* IrTiV [Imma, orthorhombic], neutral vacant vanadium site (Va$_{V}$), V-rich: ML-r2SCAN meta-GGA defect formation energy 2.63 eV
* COY$_2$ [C2/c, monoclinic]: ML-r2SCAN meta-GGA formation enthalpy -1.98 eV per atom
* As$_{16}$O$_{41}$ [C2, monoclinic]: ML-r2SCAN meta-GGA (remark: without LO-TO splitting) highest phonon wavenumber at q = 0 (without LO–TO splitting) 1003 cm⁻¹
* monolayer ZrNCl on Ni(100): ML-r2SCAN+rVV10 unrelaxed work of adhesion 0.54 J/m2